According to ML-HSE06, melt-quenched amorphous Ge27As12Te26Se35 (remark: a learned potential made the glass) has a predicted E_g excluding tail states of 1.67 eV.